Estimates, from a fitted model

Columns: ML-estimated fundamental gap [electron volts]; ML-estimated total thermal conductivity [W/(m K)]; ML-estimated average volume per atom [Å³]
Ge0.5N0.5 is 2.2, 51, 13.80
WS1.1Se0.9 is 1.8, 44.3, 18.83
monoclinic Na1.2Y0.18Nb0.82Cl6 (space group P2_1/c, no. 14) is 2.9, 0.75, 26.6
Cd0.9991V0.0009Se is 1.8, 7.0, 28.1
Na0.6K2.4AgSn3Se8 is 1.8, 0.496, 29.9
Re3Co2PO15 is 2.6, 2.17, 14.13
C0.8O0.2 is 2.3, 25.1, 10.74
Ca6Te5Se is 3.5, 3.69, 31.0